Surrogate-model predictions

## monoclinic HfO2 in P21/c, C-on-Hf substitution as a nearest neighbour of interstitial Fe
ML-predicted HSE06 results
binding energy for E_F pinned at mid-gap: 1.74 eV

## SiC in F-43m, interstitial Cr [+3], 3C
ML-HSE06 results
activation energy for migration: 3.35 eV

## corundum (Al2O3), Fe on Al's site next to interstitial Co
ML-predicted HSE06 results
complex binding energy, Fe_Al(+1) + Co_i(+2) → Fe_Al–Co_i(+3): -0.15 eV

## alpha-quartz SiO2 in P3221, single Re atom replacing Si next to an interstitial Na atom
surrogate HSE06 results
energy gain upon Re_Si(+2) + Na_i(+1) → Re_Si–Na_i(+3): -1.36 eV

## wurtzite GaN, interstitial Li atom in the first coordination shell of Ge occupying one Ga site
estimated HSE06 results
binding energy of the 0 complex: -0.47 eV

## rutile GeO2, F_O-Na_i pair
surrogate HSE06 results
remark: shallow levels aren't counted
+2/0 thermodynamic level below the CBM: 0.11 eV

## elemental silicon-I, complex of a nickel interstitial defect and a vanadium interstitial defect
surrogate HSE results
remark: shallow levels aren't counted
(+1/0) donor level above the valence band: 0.89 eV

## orthorhombic Si2N2O, interstitial Mn atom in charge state +1
estimated r2SCAN results
migration barrier: 0.35 eV

## monoclinic Ga2O3, Se replacing an O atom beside an Al atom occupying a Ga site
ML-predicted HSE06 results
complex binding energy, Al_Ga(0) + Se_O(0) → Al_Ga–Se_O(0): -0.14 eV